Estimates, from a fitted model

For each compound: ML-estimated highest phonon frequency ω_max [cm⁻¹]; ML-estimated average atomic volume [Å³]; ML-estimated incompressibility [gigapascals]
AgCl6Nb: 370 24.9 17.0
Nd2O10Rb2Zr3: 740 15.16 121
Ca2O6SmTa: 770 13.42 145
Zr0.99Ti0.01Si: 410 17.49 143
HfSiTe4: 370 29.5 28.4
Mg0.9Cu0.1O: 590 9.39 156
Ba2LiSi3: 470 26.7 39.0
Rb6Al2Pt3N8: 1100 20.0 41.7
As3NbZn2: 310 21.5 64
YSbTeSe2: 220 28.6 38.5
CrO7VW: 1000 13.87 77
CdP2Rb4: 340 39.9 16.9
Be2P2Sr: 560 17.25 76
Hf0.92La0.08FeGe: 300 15.91 154
BrErO: 520 20.0 44.9
Nd3O2: 320 20.6 77
Ir17S15: 440 15.96 192
Er4S11V4: 380 18.81 86
sodium tetrathiotantalate (Na3TaS4) (No. 215): 430 25.0 18.6
lithium hexaboride (LiB6): 1100 8.01 155
Bi2NiO4: 640 14.70 66
BrSe4TmW: 310 27.3 26.8
C2SN3 (Cmcm): 2400 14.75 9.0
CuH2C: 2900 8.96 30.5
CuIrMn2N6: 980 11.45 117
Na5Nd2Sc3Te10: 210 30.3 32.1
AsF6Hg: 650 14.50 23.3
O7Os2Y2: 710 12.01 198
Er3Sb5O12: 730 16.01 65
BIO: 1600 24.8 12.9
HgCr1.6In0.4S4 (No. 227): 390 19.68 91
CCuFLiO3: 1600 10.19 61